Within ML-r²SCAN with hybrid band edges, a-Al2Si2O7 deposited on InSb (remark: a learned potential made the glass; this method failed a lab check) is found to have a conduction-band offset ΔEc (barrier for electrons) of 4.39 eV.